| formula | symmetry | theory | remark | result |
|---|---|---|---|---|
| SrSn0.75Ti0.25O3/Sr0.5Ca0.5ZrO3 on BiGa0.75Sc0.25O3(001) | - | an ML model of a dielectric-dependent hybrid + spin-orbit coupling | this method failed a lab check | CBO (Sr0.5Ca0.5ZrO3 − SrSn0.75Ti0.25O3) 0.59 eV |
| Sc4Zn4Co4AsPd32 | P4/mbm | ML-r2SCAN | - | estimated electronic band gap 0.00 eV |